Machine-learning estimates for possibly hypothetical materials (not calculations):

Q: What does ML-DFT (r2SCAN) give for Sc6TeAs2P3 [C2/m]?
A: The σ_abs/V for a small spherical nanoparticle in water at λ = 400–700 nm is 12 μm²/μm³.